ML estimates.

We ran ML-r²SCAN+rVV10 with HSE06 band edges on a M-LiTa₃O₈(010)/cubic BeSe(111)A junction, fit 3 and found that its valence band discontinuity ΔEv (positive if higher in LiTa₃O₈) is -3.3 eV.
We ran ML-r²SCAN+rVV10 with HSE06 band edges on a cubic KMgF₃(100)/monoclinic BaTi₂O₅(101̄) junction and found that its valence band discontinuity ΔEv (positive if higher in KMgF₃) is -3.2 eV.
When R-3m BaGeF6(01-12) on F-43m GaSb(110) is calculated with ML-r²SCAN+rVV10 with HSE06 band edges, the valence band discontinuity ΔEv (positive if higher in BaGeF₆) is -6.4 eV.
We ran ML-r²SCAN+rVV10 with HSE06 band edges on Cmcm DyCl3(001) on P4/nmm NdSF(001) (remark: 4f levels left out) and found that its valence band discontinuity ΔEv (positive if higher in DyCl₃) is -1.7 eV.
We ran ML-r²SCAN+rVV10 with HSE06 band edges on a cubic SrTiO₃(110)/cubic Cu₃VS₄(110) junction and found that its valence band discontinuity ΔEv (positive if higher in SrTiO₃) is -1.9 eV.
When a cubic CeO₂(111)/hexagonal Li₃As(0001) junction is calculated with ML-r²SCAN+rVV10 with HSE06 band edges, the valence band discontinuity ΔEv (positive if higher in CeO₂) is -2.7 eV.
When an ilmenite-type CaSnO₃(0001)/cubic spinel ZnAl₂S₄(100) junction is calculated with ML-r²SCAN+rVV10 with HSE06 band edges, the valence band discontinuity ΔEv (positive if higher in CaSnO₃) is 1.1 eV.
When a hexagonal GaS(0001)/hexagonal AlN(0001)B junction, fit 2 is calculated with ML-r²SCAN+rVV10 with HSE06 band edges, the valence band discontinuity ΔEv (positive if higher in GaS) is -0.3 eV.
When a NaCl-type NaI(110)/cubic InP(100) junction is calculated with ML-r²SCAN+rVV10 with HSE06 band edges, the valence band discontinuity ΔEv (positive if higher in NaI) is -1.4 eV.
When a K2NiF4-type Ba₂ZrS₄(001)/orthorhombic ScAlN₂(110) [wurtzite (10-10)] junction is calculated with ML-r²SCAN+rVV10 with HSE06 band edges, the valence band discontinuity ΔEv (positive if higher in Ba₂ZrS₄) is -0.1 eV.
We ran ML-r²SCAN+rVV10 with HSE06 band edges on an orthorhombic Si₂N₂O(110)/rhombohedral ZnCO₃(101̄4) junction and found that its valence band discontinuity ΔEv (positive if higher in Si₂N₂O) is 1.1 eV.
We ran ML-r²SCAN+rVV10 with HSE06 band edges on P42/nmc ZrO2(001) on R-3m NaInSe2(01-12), fit 2 and found that its valence band discontinuity ΔEv (positive if higher in ZrO₂) is -2.3 eV.